Surrogate-model predictions

zinc-blende GaAs, As-site I with an adjacent As vacancy carrying total charge +1
functional: ML-predicted r2SCAN
long-range migration barrier: 2.91 eV

rock-salt TiC, vacancy-assisted Au on Ti sites (with V_Ti)
functional: surrogate r2SCAN
long-range migration barrier: 5.24 eV

ZnS (F-43m), Hf(i) carrying total charge +2, zinc-blende
functional: ML-estimated r2SCAN
kinetic barrier to long-range diffusion: 1.25 eV

SiC (F-43m), Ta interstitial carrying total charge 0, 3C
functional: ML-predicted r2SCAN
migration barrier: 1.56 eV

HfO2, interstitially diffusing Al in charge state +1, monoclinic
functional: ML-r2SCAN
energy barrier for diffusion (excluding formation): 2.67 eV

Ga2O3, interstitial Mo atoms in charge state +3, β-phase
functional: estimated HSE06
migration barrier: 1.47 eV

InGaAs2 (P-4m2), interstitial Al with charge +1, ordered zinc-blende
functional: ML-estimated r2SCAN
migration barrier: 0.94 eV

MgO, Cl substituting O and migrating via a O vacancy [+3], rock-salt
functional: estimated HSE06
migration barrier: 2.25 eV

Al2O3, Bi_int carrying total charge +5, corundum
functional: ML-predicted HSE06
migration barrier: 4.6 eV

zinc-blende ZnSe, +4 state of Ge atom at an interstitial site
functional: ML-estimated HSE06
rate-limiting migration barrier: 1.71 eV

SnO2 (P42/mnm), Mo migration by the interstitial mechanism, rutile, charge +2
functional: ML-estimated r2SCAN
long-range migration barrier: 1.19 eV

HfSiO4, diffusing Sb interstitials in the +5 charge state, zircon-type
functional: ML-predicted HSE06
migration barrier: 2.12 eV

wurtzite AlN, Mn_Al with a neighbouring V_Al with charge -4
functional: surrogate r2SCAN
migration barrier: 2.34 eV

Si, substitutional Br on the Si sublattice diffusing with a Si vacancy in the +1 charge state, diamond-cubic
functional: ML-r2SCAN
migration barrier: 2.11 eV

ZrSiO4, -1 state of N_i, zircon-type
functional: ML-HSE06
migration barrier: 1.49 eV

GeO2 (P3121), Ag atom at an interstitial site with charge +2, α-quartz
functional: estimated r2SCAN
activation energy for migration: 0.25 eV

litharge-type SnO, mobile interstitial Nb carrying total charge +3
functional: ML-predicted r2SCAN
diffusion barrier: 1.1 eV

ZnTe (F-43m), mobile interstitial N carrying total charge -2, zinc-blende
functional: ML-predicted HSE06
rate-limiting migration barrier: 1.19 eV

diamond-cubic germanium, Ge-vacancy-assisted migration of Ge-site vanadium, q=+1
functional: surrogate r2SCAN
migration barrier: 1.32 eV

bixbyite Sc2O3, -2 state of the W_Sc–V_Sc complex
functional: ML-predicted HSE06
migration barrier: 3.4 eV

ZrO2 (P42/nmc), +2 state of the interstitial Ni atom, tetragonal
functional: ML-predicted HSE06
migration barrier: 2.14 eV

fluorite-type CoSi2, Be_Co-V_Co pair
functional: ML-predicted r2SCAN
long-range migration barrier: 2.66 eV

CdTe (F-43m), Ge substituting Cd and migrating via a Cd vacancy in charge state -2, zinc-blende
functional: estimated r2SCAN
migration barrier: 1.54 eV

Si2N2O, Pd interstitial carrying total charge +2, orthorhombic
functional: estimated r2SCAN
migration enthalpy: 0.56 eV

GaN (P63mc), Te migration by the vacancy mechanism, wurtzite, on N's site, paired with a vacancy of N, charge +2
functional: ML-r2SCAN
rate-limiting migration barrier: 4.27 eV

TiSi2, Ta on Si moving with a neighbouring V_Si, C54
functional: ML-predicted r2SCAN
energy barrier for diffusion (excluding formation): 1.66 eV

C (Fd-3m), Al migration by the vacancy mechanism, diamond-cubic, on C's site, paired with a vacancy of C, charge +1
functional: ML-predicted r2SCAN
long-range migration barrier: 9.19 eV

Y2O3 (Ia-3), Cd migration by the vacancy mechanism, bixbyite, on Y's site, paired with a vacancy of Y, charge -4
functional: estimated HSE06
migration barrier: 2.48 eV

TiO2 (P42/mnm), +5 state of mobile interstitial Ta, rutile
functional: surrogate HSE06
migration barrier: 1.36 eV

rhombohedral LaAlO3, Sn interstitial in charge state +4
functional: ML-predicted r2SCAN
activation energy for migration: 2 eV

MoS2 (P63/mmc), P atom at an interstitial site, q = +1, bulk 2H
functional: surrogate r2SCAN
rate-limiting migration barrier: 0.91 eV

YF3 (Pnma), Pd migration by the interstitial mechanism, orthorhombic, charge 0
functional: estimated r2SCAN
long-range migration barrier: 0.72 eV